Approximate values: calculated results with some random noise added.

With approximate r2SCAN with hybrid band edges, the hole injection barrier for amorphous Hf0.8La0.2O1.9 on GaN (remark: a learned potential made the glass) is 0.60 eV.
This section concerns a Sc5Si3 (0001) contact on GaP (111)B (remark: this method failed a lab check: a barrier's change between two metals on one substrate), whose p-type Schottky barrier height in approximate r2SCAN+rVV10 with HSE06 band edges is 1.83 eV.
In the case of Y5Ge3 deposited on InP (001) (remark: this method failed its lab check), the p-type Schottky barrier height from approximate r2SCAN with HSE06 band edges is 1.29 eV.
In the approximate r2SCAN with HSE06 band edges description of Lu3Si5 deposited on GaAs (110) (remark: this method failed a lab check: a barrier's change between two contacts on one III–V crystal; this method failed a lab check: a barrier's change between two nitrides or other such compounds on Si or Ge), the p-type Schottky barrier height is 0.51 eV.
The approximate r2SCAN with HSE06 band edges functional places the p-type Schottky barrier height for Ru2Si on Si(001), with segregated N (remark: this method failed its lab check) at about 0.31 eV.
Approximate r2SCAN with HSE06 band edges p-type Schottky barrier height for crystalline Ag on amorphous HfO2 with 7 O/nm² between them (remark: a learned potential made the glass; doubtful): about 1.08 eV.
Checked the approximate r2SCAN+rVV10 with HSE06 band edges p-type Schottky barrier height for a Pd3S (001) contact on CuRhO2 (10-14) (remark: this method failed a lab check: a barrier's change between two metals on one substrate) and got 0.43 eV.
The approximate r2SCAN with HSE06 band edges p-type Schottky barrier height for Pt2Te3 deposited on AlGaN2 (0001) (remark: this method failed its lab check) is 3.0 eV.
The approximate r2SCAN+rVV10 with HSE06 band edges data give the p-type Schottky barrier height for a HfIr3 (110) contact on AlGaAs2 (100) [zincblende (110)] (remark: this method failed a lab check: a barrier's change between two metals on one substrate) as about 0.40 eV.
For a ScGe2 (021) contact on Bi2O2Se (103) (remark: this method failed a lab check: a barrier's change between two metals on one substrate), approximate r2SCAN+rVV10 with HSE06 band edges gives the p-type Schottky barrier height as 1.19 eV.
The approximate r2SCAN+rVV10 with HSE06 band edges value of the p-type Schottky barrier height for a tetragonal MoO2 (100) contact on Si2CN4 (100) (remark: this method failed a lab check: a barrier's change between two metals on one substrate) is 1.7 eV.
If you need the p-type Schottky barrier height for a TiH2 (101) contact on Ba2PdF6 (111) (remark: this method failed a lab check: a barrier's change between two metals on one substrate), approximate r2SCAN+rVV10 with HSE06 band edges gives 2.40 eV.
The approximate r2SCAN with hybrid band edges number for the hole injection barrier of the a-Sn0.9Mg0.1O1.9/GaN interface (remark: a learned potential made the glass) is about 1.22 eV.
The approximate r2SCAN with HSE06 band edges number for the p-type Schottky barrier height of the AlW/a-ZrO2 interface (remark: a learned potential made the glass; doubtful) is about 3.9 eV.
For Ni2In deposited on InP (001) (remark: this method failed its lab check), the p-type Schottky barrier height at the approximate r2SCAN with HSE06 band edges level of theory is about 0.75 eV.
Our approximate r2SCAN+rVV10 with HSE06 band edges estimate of the p-type Schottky barrier height for monolayer SnSe on CoSi2(111) (remark: the sheet didn't stay whole; this method failed a lab check: a barrier's change between two contacts, against spectra) is about 0.64 eV.
The value we adopt for the approximate r2SCAN with HSE06 band edges p-type Schottky barrier height of ErZn12 on Cd2SeTe(110) (remark: this method failed its lab check; 4f levels left out) is about 1.52 eV.
Applied to MoSi2 on Si(110), with segregated Ti (remark: this method failed its lab check), approximate r2SCAN with HSE06 band edges gives the p-type Schottky barrier height as about 0.6 eV.
